Predictions of a model fitted to DFT.

We ran ML-DFT-r2SCAN on Ac2AuRb3S4 (Cc) (temperature: 300) and found that its average lattice thermal conductivity κL at 300 K without isotope scattering (Boltzmann transport equation, r2SCAN) is 1.08 W m⁻¹ K⁻¹.